Estimates for ideal, clean interfaces

{"compound": "Pm-3m CoAl(100) on P-6m2 InSe(0001)", "method": "ML-r2SCAN+rVV10", "remark": "this method failed a lab check: work of separation", "work of separation W_sep [J m-2]": 2.08}
{"compound": "TiAl(101) [P4/mmm] on a LaB6(111) [Pm-3m] substrate", "method": "ML-r2SCAN+rVV10", "work of separation W_sep [J m-2]": 3.42}
{"compound": "Nb5Se4(110) [I4/m] on a B(11-20) [R-3m] substrate", "method": "ML-r2SCAN+rVV10", "remark": "this method failed a lab check: work of separation", "work of separation W_sep [J m-2]": 1.64}
{"compound": "Ti-terminated Ti5Si3(0001)/Y(0001) interface", "method": "ML-r2SCAN+rVV10", "remark": "this method has passed no lab check, and failed one on pairs that react", "work of separation W_sep [J m-2]": 2.66}
{"compound": "Rh(110) [Fm-3m] on a TiCoSb(110) [F-43m] substrate", "method": "ML-r2SCAN+rVV10", "remark": "this method failed a lab check: work of separation", "work of separation W_sep [J m-2]": 3.9}
{"compound": "Bi(01-15) [R-3m] on an YOF(01-12) [R-3m] substrate", "method": "ML-r2SCAN+rVV10", "remark": "this method failed a lab check: work of separation", "work of separation W_sep [J m-2]": 0.3}
{"compound": "BaPd(010) [Cmcm] on a MgAu(110) [Pm-3m] substrate", "method": "ML-r2SCAN+rVV10", "work of separation W_sep [J m-2]": 1.13}
{"compound": "SnO2(101) [P4_2/mnm] on a HfS3(001) [P2_1/m] substrate", "method": "ML-r2SCAN+rVV10", "work of separation W_sep [J m-2]": 0.3}
{"compound": "NbC(100) [Fm-3m] on a FeAl3Si2(100) [Pbcn] substrate", "method": "ML-r2SCAN+rVV10", "work of separation W_sep [J m-2]": 1.64}
{"compound": "LiGa(111) [Fd-3m] on a TiAlN2(001) [P4/mmm] [rock salt (100)] substrate", "method": "ML-r2SCAN+rVV10", "work of separation W_sep [J m-2]": 1.4}
{"compound": "YB6(111)/Ce(111) interface", "method": "ML-r2SCAN+rVV10", "remark": "this method has passed no lab check, and failed one on pairs that react", "work of separation W_sep [J m-2]": 2.48}
{"compound": "As(0001) [R-3m] on a Ni3Sn4(100) [C2/m] substrate", "method": "ML-r2SCAN+rVV10", "work of separation W_sep [J m-2]": 1.44}